# Machine-learning estimates for possibly hypothetical materials (not first-principles results)

crystal, theory, remark, electron barrier [eV]
"Fd-3m ZrMo2(100) on Pna21 ZnSiN2(010), fit 2", ML-r²SCAN+rVV10 with HSE06 band edges, this method failed a lab check, 2.1
P63/mmc Hf(10-10) on P42/mnm NiF2(110), ML-r²SCAN+rVV10 with HSE06 band edges, this method failed a lab check, 2.2
rhombohedral SrNiF₆ (11-20) covered by fcc Ag (100), ML-r²SCAN+rVV10 with HSE06 band edges, this method failed a lab check, 0.5
hexagonal AlN (10-10) covered by hexagonal Ti₂GaC (0001), ML-r²SCAN+rVV10 with HSE06 band edges, this method failed a lab check, 2.3
orthorhombic Ag₅SbS₄ (010) covered by tetragonal CuMnAs (100), ML-r²SCAN+rVV10 with HSE06 band edges, this method failed a lab check, 0.6
"rhombohedral LaCuO₂ (11-20) covered by hexagonal Pm (0001), lattice match 3", ML-r²SCAN+rVV10 with HSE06 band edges, this method failed a lab check; 4f levels left out, 0.8
"cubic BaSnO₃ (110) covered by C49 ZrSi₂ (010), lattice match 3", ML-r²SCAN+rVV10 with HSE06 band edges, this method failed a lab check, -0.6
orthorhombic MoO₃ (100) covered by monoclinic CuAl (11-2), ML-r²SCAN+rVV10 with HSE06 band edges, this method failed a lab check, 0.2
tetragonal LaCuOS (001) covered by hexagonal ScB₂ (10-11), ML-r²SCAN+rVV10 with HSE06 band edges, this method failed a lab check, 1.6
Pnma PtGe(101) on F-43m AlSb(110), ML-r²SCAN+rVV10 with HSE06 band edges, this method failed a lab check, 1.0
cubic CdF₂ (111) covered by β-Mo₂N (001), ML-r²SCAN+rVV10 with HSE06 band edges, this method failed a lab check, 0.1
α-AlAsO₄ (01-12) covered by tetragonal Fe₂B (101), ML-r²SCAN+rVV10 with HSE06 band edges, this method failed a lab check, 1.7
tetragonal MgF₂ (100) covered by bcc Li (110), ML-r²SCAN+rVV10 with HSE06 band edges, this method failed a lab check, 1.6
monoclinic ZnAs₂ (100) covered by fcc Ag (111), ML-r²SCAN+rVV10 with HSE06 band edges, this method failed a lab check, 0.5
monoclinic NdCuS₂ (110) covered by cubic FeCo (110), ML-r²SCAN+rVV10 with HSE06 band edges, this method failed a lab check; 4f levels left out, 0.7
trigonal CaMg₂Bi₂ (0001) covered by hexagonal LaCu₂ (10-11), ML-r²SCAN+rVV10 with HSE06 band edges, this method failed a lab check, 0.4